Properties predicted by machine learning for possibly hypothetical materials (not simulated directly)

According to ML-r2SCAN, ReNi23As8 (space group P63/mcm) has a max. atomic moment of 0.81 μB.
According to ML-r2SCAN+rVV10, orthorhombic AcAg4Br3 (space group Cmmm, No. 65) has a position of the reflectivity dip of 494 nm.
According to ML-r2SCAN, monoclinic NbAlPbCaO6 (space group C2/m, No. 12) has a vibrational free energy F_vib at T = 298 K of 33 meV atom⁻¹.
According to ML-r2SCAN+rVV10, dimolybdenum carbide (101) (Pbcn) with a diiron boride (101) (I4/mcm) overlayer has a contact potential Vc of 0.09 eV.